# Neural-network predictions for known or invented materials

With ML-r2SCAN, we obtain for the (110) surface of AcPtZr [P213] a r²SCAN ΔE_ads(H) of -0.90 eV.
With ML-r2SCAN, we obtain for the TiCr2/CdS(0001) interface an areal energy density of the interface of -0.34 J/m².
Calculations on Mg1 O6 Pb1 Tl2 [R3] with ML-HSE06 yield an estimated band gap of 1.22 eV.
Calculations on amorphous ZrO2 covered by crystalline Ni3Ti with ML-r2SCAN (remark: a learned potential made the glass) yield an unrelaxed work of separation of 3.54 J/m².